| compound | space group | system | method | remark | result |
|---|---|---|---|---|---|
| sodium hexachlorotitanate(III) | P2_1/c, No. 14 | - | ML-r2SCAN+U+rVV10 | - | predicted energy gap 1.74 eV |
| MgP4Te | P2_1, No. 4 | H at an interstitial site (H_i) | an ML model of the study of a defect (r2SCAN, against HSE06's band edges) | further charges may be stable | E_form (mid-gap Fermi level, growth conditions favoring the defect) 1.20 eV |
| InxGa1−xSb (x = 0.3125)/In0.25Al0.75As0.4375Sb0.5625 heterojunction, (001) orientation, at the in-plane lattice constant of InP | - | - | ML-HSE06 + SOC | this method failed a lab check | conduction band discontinuity ΔE_c (positive if higher in In0.25Al0.75As0.4375Sb0.5625) 0.27 eV |
| RhZn2Ga | Cmme, No. 67 | - | ML-DFT-r2SCAN | - | B_0 148 GPa |
| Sb2TeS2 | Cmc2_1, No. 36 | - | ML-r2SCAN+rVV10 | - | predicted energy gap 0.72 eV |
| TaZr12Al3 | P6_3mc, No. 186 | - | ML-DFT-r2SCAN | - | B_0 103 GPa |
| LaCeBiRu2 | R-3m, No. 166 | - | ML-DFT-r2SCAN | - | Drude plasma energy ħΩ_p 2.49 eV |
| (212)-oriented Pd4AuCd3 surface | Pmmm, No. 47 | - | ML-DFT-r2SCAN | - | surface energy γ 1.16 J/m2 |
| Zr2WSiS8 | P312, No. 149 | - | ML-r2SCAN+rVV10 | - | predicted energy gap 0.10 eV |
| ZrZn2 on InAlP2(001) | - | - | ML-DFT-r2SCAN | - | interfacial energy per unit area (γ_int) -0.14 J/m2 |
| HfRh on ZnO(10-10) | - | - | ML-r2SCAN with HSE06 band edges | this method failed a lab check | Schottky barrier to the conduction band -0.30 eV |
| HfNbON glass (30.9 at.% Hf, 3.4 at.% Nb, 56.5 at.% O and 9.2 at.% N) | - | - | ML-r2SCAN with HSE06's shift | a learned potential made the glass; this method failed a lab check | predicted E_Tauc 3.73 eV |